Machine-learning estimates, not calculations

At the estimated r2SCAN+rVV10 level, ruthenium (0001) on a corundum-type gallium oxide (0001) substrate (remark: this method failed a lab check: a work of adhesion's change between two substrates) shows a work of separation of 1.62 J/m².
According to estimated r2SCAN+rVV10, the orthorhombic rubidium trisulfide (100)/cubic barium telluride (100) interface has a work of separation of 0.3 J/m².
At the estimated r2SCAN+rVV10 level, F-43m GaAs(100) on R-3m CaCN2(01-12) shows a work of separation of 0.73 J/m².
According to estimated r2SCAN+rVV10, the α-Ti$_3$AlC$_2$ (0001)/monoclinic Co$_2$Al$_9$ (101) interface has a work of separation of 3.99 J/m².
According to estimated r2SCAN+rVV10, P63/mcm Sc5Ge3(0001) on P63/mmc Pr(0001) has a work of separation of 2.1 J/m².
At the estimated r2SCAN+rVV10 level, the tetragonal tantalum dioxide (101)/orthorhombic osmium diphosphide (010) interface (remark: this method failed a lab check: work of separation) shows a work of separation of 2.51 J/m².
At the estimated r2SCAN+rVV10 level, the orthorhombic Fe$_3$Al$_2$Si$_4$ (010)/cubic LaPb$_3$ (100) interface shows a work of separation of 2.04 J/m².
At the estimated r2SCAN+rVV10 level, Pc Ag2ZnSiS4(010) on Pnma BiCuS2(001) shows a work of separation of 0.75 J/m².
According to estimated r2SCAN+rVV10, Cmcm YGe(010) on I4/mcm Zr2Ni(101) has a work of separation of 2.6 J/m².
According to estimated r2SCAN+rVV10, Ibam Ti6Ge5(010) on P63/mmc Mo2GaC(0001) has a work of separation of 4.29 J/m².
According to estimated r2SCAN+rVV10, platinum (111) on a pentamolybdenum trisilicide (101) substrate (remark: this method has passed no lab check, and failed one on pairs that react) has a work of separation of 4.71 J/m².
According to estimated r2SCAN+rVV10, the cubic strontium selenide (100)/ferroelectric orthorhombic hafnium oxide (100) interface has a work of separation of 0.77 J/m².
At the estimated r2SCAN+rVV10 level, P4/mbm Nb3B2(110) on Pm-3m YZn(111) shows a work of separation of 3.62 J/m².
At the estimated r2SCAN+rVV10 level, hafnium (0001) on a niobium disilicide (0001) substrate (remark: this method has passed no lab check, and failed one on pairs that react) shows a work of separation of 4.29 J/m².
At the estimated r2SCAN+rVV10 level, the tetragonal bismuth oxytelluride (112)/hexagonal InGaO$_3$ (0001) interface shows a work of separation of 0.9 J/m².
According to estimated r2SCAN+rVV10, the WC-type zirconium monotelluride (10$\bar{1}$0)/orthorhombic yttrium monosilicide (010) interface has a work of separation of 1.31 J/m².